Estimates, from a fitted model

# ML-estimated energy gap [eV]; ML-estimated static dielectric constant
CeCSe0.15S2.85F: 2.63 10.1
Cu4Bi2I3: 1.17 12.6
BaSiN1.96P0.04: 3.69 15.1
HGe3: 1.27 14.7
K2Cd3Ge2Se8: 2.23 9.7
RbPrHgSe3: 2.35 14.0
CuGa0.53Cr0.47O2: 2.94 9.5
Sr12LiSb3Pt3O23: 2.50 12.8
GeSe0.04S0.96: 1.58 20.1
Ga6Te10N (P3121): 0.94 14.5
Cu3NbS3.93Se0.07: 2.57 6.2
In2Ga0.01Al2.99P5: 2.36 10.7
Gd1.57Sc2.43S6: 1.94 20.8
Cd0.99Zn0.01Ga2S4: 3.46 8.9
YTaFeBO7: 2.39 19.9
Na0.87K0.13AsSe2: 1.89 15.0
Cs2Sn0.93In0.1I5.9: 1.21 8.3
ZnCe2Se4 (I-43d): 1.98 14.9
ordered Cs0.75Na0.25AsS2: 2.39 11.0
Zn0.95Co0.05Bi38O58: 2.96 38.8
Na2SF8: 8.09 4.67
In4H19Cs19Hg7N4Se19 (Cmcm): 2.04 10.1
K2Hg3Te4: 1.48 15.5
Cd0.75In2.1Ag0.2Se1.2Te2.8: 1.06 12.2
HoNaSe2: 3.11 12.4
Li2PbSeO6: 3.04 13.2
V2Tl4S11: 1.52 16.7
TlAg3CdS4: 1.20 12.8
PtP3N4Cl7: 2.58 4.30
Sb2S0.65Se2.35: 1.21 85
Mg2.8Sr0.2Sb2: 0.86 22.9
P3.2C36.8H24O2: 1.92 3.95